Estimated by a model fitted to DFT

| Formula | Symmetry | Case | Theory | Remark | Result |
|---|---|---|---|---|---|
| wurtzite GaN | - | In_Ga-Si_N pair | ML-predicted HSE06 | - | binding energy of the pair in charge state +3 0.73 eV |
| 4H-SiC | - | -2 state of Si-site Sr with an adjacent Si vacancy | ML-r2SCAN | - | kinetic barrier to long-range diffusion 3.91 eV |
| wurtzite AlN | - | nearest-neighbor pair of a Co_i interstitial and Ti at an Al site | ML-estimated HSE06 | - | binding energy (positive if they attract) (between neutral defects) 1.15 eV |
| α-Al2O3 | - | Li on Al's site next to Mg on Al's site | ML-predicted HSE06 | shallow levels aren't counted | +1/0 level, VBM-referenced 0.67 eV |
| m-HfO2 | - | W incorporated on the Hf sublattice neighboring a vanadium interstitial defect | ML-predicted HSE06 | - | binding energy (positive if they attract) (between neutral defects) 0.76 eV |
| rutile GeO2 | - | nearest-neighbour pair of a single C interstitial and Ca occupying one Ge site | ML-predicted HSE06 | - | equilibrium binding energy at the conduction band's bottom 0.73 eV |
| cubic In2O3 | - | nearest-neighbor pair of a H atom at an interstitial site and a H interstitial | ML-estimated HSE06 | - | binding energy for H_i(+1) + H_i(+1) → H_i–H_i(+2) -0.28 eV |
| ZnSe | F-43m | Br migration by the interstitial mechanism, zinc-blende, charge -1 | surrogate r2SCAN | - | energy barrier for diffusion (excluding formation) 0.87 eV |
| HfZrO4 | Pc | complex of a magnesium atom occupying a hafnium site and phosphorus substituting for hafnium, an ordered alloy | ML-estimated HSE06 | - | binding energy (positive if they attract) (Mg_Hf(0) + P_Hf(+1) → Mg_Hf–P_Hf(+1)) 1.12 eV |
| BAs | F-43m | -1 state of Au atom at an interstitial site, zinc-blende | estimated HSE06 | - | migration barrier 1.37 eV |
| hafnon, HfSiO4 | - | 1NN complex of Sr substituting for Hf with Mg at a site normally held by Hf | ML-estimated HSE06 | - | complex binding energy for total charge 0 1.08 eV |
| TiN | Fm-3m | manganese hopping via vacancies, rock-salt, on N's site, paired with a vacancy of N | estimated r2SCAN | - | migration energy 3.73 eV |
| NiSi2 | Fm-3m | Br_Ni–V_Ni pair, fluorite-type | estimated r2SCAN | - | migration barrier 2.77 eV |
| monoclinic ZrO2 | - | first-neighbour pair formed by substitutional Y on the Zr site and the Li_Zr substitutional defect | ML-HSE06 | shallow levels aren't counted | ε(-1/-2) above the valence band maximum 1.38 eV |
| monoclinic Ga2O3 | - | complex of Mg at a site normally held by Ga and Ni at an interstitial site at nearest-neighbour separation | surrogate HSE06 | - | binding energy of the +1 complex 1.19 eV |
| BN | F-43m | Na_B with a neighbouring V_B in the -5 charge state, zinc-blende | ML-predicted HSE06 | - | rate-limiting migration barrier 3.48 eV |
| alpha-quartz SiO2 | P3221 | one Ga atom in place of a host Si atom and the Sn-on-Si substitution side by side | surrogate HSE06 | - | binding energy for all-neutral constituents 0.15 eV |
| anatase TiO2 | I41/amd | Cl atom occupying an O site next to substitutional F on the O sublattice | estimated HSE06 | - | defect-pair binding energy for Cl_O(+3) + F_O(+1) → Cl_O–F_O(+4) -0.15 eV |
| rutile SnO2 | - | nearest-neighbor pair of Si on the Sn site and Li on the Sn site | estimated HSE06 | - | binding energy (positive if they attract) (Li_Sn(+1) + Si_Sn(0) → Li_Sn–Si_Sn(+1)) 1.18 eV |
| diamond cubic Si | - | Pd_Si-C_i complex | ML-HSE06 | shallow levels aren't counted | energy of the +1/0 transition above the valence band top 0.18 eV |
| germanium | - | Te substituting for Ge as a nearest neighbour of a single H interstitial | ML-estimated HSE06 | - | energy released by the reaction Te_Ge(+2) + H_i(-1) → Te_Ge–H_i(+1) 1.3 eV |
| hexagonal La2O3 | P-3m1 | Al_La-Li_i complex | ML-predicted HSE06 | shallow levels aren't counted | distance of the 0/-1 level below the conduction band 0.3 eV |
| zircon, ZrSiO4 | - | mobile interstitial Be with charge +2 | estimated r2SCAN | - | energy barrier for diffusion (excluding formation) 0.37 eV |
| zinc-blende CdTe | - | Ga_Cd-Si_Cd complex | ML-HSE06 | - | binding energy when E_F lies at the valence band's top -0.39 eV |